Estimated by a model fitted to DFT

Formula & Functional & Remark & Result \\
\hline
CuZn (110) on fluorite-structured BaF2 (111) & estimated r²SCAN+rVV10 & this method failed a lab check: a work of adhesion's change between two substrates & ideal work of separation (W_sep) 0.43 J m-2 \\
W2C (010) [Pbcn]/Ti3AlC2 (0001) [P63/mmc] junction & estimated r²SCAN+rVV10 & - & separation work 5.03 J m-2 \\
CoSi2 (111) [Fm-3m]/CuAlO2 (11-20) [R-3m] junction & estimated r²SCAN+rVV10 & this method failed a lab check: work of separation & separation work 1.2 J m-2 \\
TlCl (110) [Pm-3m]/CaTiO3 (001) [Pnma] junction & estimated r²SCAN+rVV10 & - & separation work 0.82 J m-2 \\
Hf3Si2 (111) [P4/mbm]/W (110) [Im-3m] junction & estimated r²SCAN+rVV10 & - & separation work 4.71 J m-2 \\
Ta3AlC2 (0001) [P63/mmc]/ZnAs2 (100) [P21/c] junction & estimated r²SCAN+rVV10 & this method failed a lab check: work of separation & separation work 2.14 J m-2 \\
TaO2 (100) [P42/mnm]/Ni2In3 (0001) [P-3m1] junction & estimated r²SCAN+rVV10 & - & separation work 0.68 J m-2 \\
ErMg (100) [Pm-3m]/Ba2ZnN2 (001) [I4/mmm] junction & estimated r²SCAN+rVV10 & this method failed a lab check: work of separation & separation work 1.7 J m-2 \\
Pm-3m ScPt(111) on Fm-3m Rh2P(110) & estimated r²SCAN+rVV10 & - & separation work 3.12 J m-2 \\
Be (0001) on B-ended CuAl2-structured Mo2B (001) & estimated r²SCAN+rVV10 & this method has passed no lab check, and failed one on pairs that react & ideal work of separation (W_sep) 3.74 J m-2 \\
FePt (001) [P4/mmm]/Na2O (111) [Fm-3m] junction & estimated r²SCAN+rVV10 & this method failed a lab check: work of separation & separation work 0.58 J m-2 \\
SrPd2 (111) [Fd-3m]/TiIr3 (111) [Pm-3m] junction & estimated r²SCAN+rVV10 & - & separation work 3.02 J m-2 \\
P213 RuSi(100) on Pm-3m BaZrO3(100) & estimated r²SCAN+rVV10 & - & separation work 1.58 J m-2 \\
Ta2Se (001) [P4/nmm]/HfC (100) [Fm-3m] junction & estimated r²SCAN+rVV10 & - & separation work 0.91 J m-2 \\
Pd3Sn (111) [Pm-3m]/Al (100) [Fm-3m] junction & estimated r²SCAN+rVV10 & - & separation work 3.06 J m-2 \\
Fm-3m Co2FeAl(110) on Fm-3m Rh2P(111) & estimated r²SCAN+rVV10 & - & separation work 3.02 J m-2 \\
Tc (10-11) [P63/mmc]/BaNiO3 (11-20) [P63/mmc] junction & estimated r²SCAN+rVV10 & this method failed a lab check: work of separation & separation work 2.3 J m-2 \\
NbPd3 (001) [I4/mmm]/Pt3Si (10-1) [C2/m] junction & estimated r²SCAN+rVV10 & - & separation work 4.01 J m-2 \\
ScS (100) [Fm-3m]/CoPt (001) [P4/mmm] junction & estimated r²SCAN+rVV10 & - & separation work 2.6 J m-2 \\
Ti (10-11) [P63/mmc]/Ir4Si5 (001) [P21/m] junction & estimated r²SCAN+rVV10 & - & separation work 4.55 J m-2 \\
Pt2B (0001) [P63/mmc]/Nb3Sn (110) [Pm-3n] junction & estimated r²SCAN+rVV10 & - & separation work 4.69 J m-2 \\
LiPd (10-10) [P-6m2]/RuAl (100) [Pm-3m] junction & estimated r²SCAN+rVV10 & - & separation work 3.48 J m-2 \\
RuAl (100) [Pm-3m]/La2O2Se (0001) [P-3m1] junction & estimated r²SCAN+rVV10 & this method failed a lab check: work of separation & separation work 1.9 J m-2 \\
V (100) [Im-3m]/As2Se3 (010) [P21/c] junction & estimated r²SCAN+rVV10 & this method failed a lab check: work of separation & separation work 3.67 J m-2 \\